compound, symmetry, case, functional, remark, result
Ba4AsOTe, Cmcm, -, ML-DFT-HSE06, -, predicted band gap 0.0 eV
HfTaSnC, P-3m1, (10-12) surface, ML-DFT-r2SCAN, -, surface energy 1.9 J/m2
Cs2Sn2O5, C2/m, (001) surface, ML-r2SCAN+U+rVV10, -, ionization potential 4.4 eV
YSbSe3, P21/m, Zr_Y center, ML-DFT-HSE06, further charges may be stable, transition level above valence band (0/-1) 1.3 eV
Si/a-Si0.9Nd0.1O1.95 interface, -, -, ML-r2SCAN with hybrid band edges, a learned potential made the glass; this method failed a lab check; 4f levels left out, electron barrier 2.8 eV
Sr3Ge2S7, I4/m, -, ML-DFT-r2SCAN, -, mean linear thermal expansion at 300 K 18 ppm/K
largely disordered Pb3Ru/a-Al2O3, -, -, ML-DFT-r2SCAN, a learned potential made the glass; this method failed a lab check, effective work function 4.0 eV
Ba2GeTe2Se2, P21/m, Sb_Te center, ML-r2SCAN+rVV10 with HSE06 band edges, further charges may be stable, transition level above valence band (0/-1) 0.8 eV
Rb4Ge2BiB7O18, Cm, -, ML-DFT-r2SCAN, -, hole mass 8 m_e
Cu3Sr/a-ZrO2, -, -, ML-DFT-r2SCAN, a learned potential made the glass; this method failed a lab check, effective work function 3.6 eV
CaCu6As4, I4/mmm, (114) face, ML-DFT-r2SCAN, -, adsorption energy of H by r2SCAN -0.2 eV
Sr6RuO8, Fm-3m, -, ML-DFT-r2SCAN, -, shear modulus 54 GPa
bilayer Sb2Se2S, -, -, ML-r2SCAN+rVV10, this method failed a lab check, work of separation 0.30 J/m²
ScPSe3S, P-1, F_Se center, ML-r2SCAN+rVV10 with HSE06 band edges, further charges may be stable, transition level above valence band (0/-1) 1.1 eV
Ca6GaN5, P63/mcm, "H_i center, under the most favorable growth conditions for the defect", ML-r2SCAN with HSE06 band edges, further charges may be stable, formation energy with Fermi level in mid gap -0.4 eV
non-crystalline Zn0.53In0.21Al0.15Ga0.11O1.235, -, -, ML-DFT-r2SCAN, a learned potential made the glass, static dielectric constant 13
Al0.25Ga0.75As0.125Sb0.875/InAs on InAs(001), -, -, ML-HSE06 + spin-orbit coupling, this method failed a lab check, hole barrier from the first layer into the second 0.4 eV
LiMoO2, Cmc21, "V_O[0] center, O-rich growth conditions", ML-r2SCAN+U, -, formation energy 5.0 eV
PdCo, P4/mmm, -, ML-DFT-r2SCAN, -, shear modulus 72 GPa
Nb2Bi, P42/mnm, (110) face, ML-RPBE, -, adsorption energy of OH by RPBE -1.5 eV
Gd2Co2Hg, Cmmm, (010) face, an ML model of the study of adsorption in HSE06 (starting from r2SCAN's structures), -, adsorption energy of H by HSE06 -0.8 eV
P63/mmc Nb2AlC(10-10) on Pnma YF3(010), -, -, ML-r2SCAN+rVV10 with HSE06 band edges, this method failed a lab check, electron barrier 2.8 eV
WO(P2O7), C2/m, Pm on W's site, ML-DD-RSH-CAM, further charges may be stable; 4f levels left out, transition level above valence band (0/-1) 2.9 eV
hafnium trisulphide (HfS3), P21/m, F_S center, ML-r2SCAN+rVV10 with HSE06 band edges, further charges may be stable, transition level above valence band (+1/0) 1.9 eV